Ba<sub>2</sub>C (space group P-3m1), point defect V<sub>C</sub><sup>×</sup>, μ_C at the C-rich limit
functional: ML-r²SCAN
formation enthalpy: 1.2 eV